Estimates from a network trained on simulations for real and hypothetical materials (not simulated directly).

Within ML-r2SCAN, a dilute Sn solute in Pt in Fm-3m is found to have a solution energy referenced to the solute's elemental chemical potential of -1.4 eV.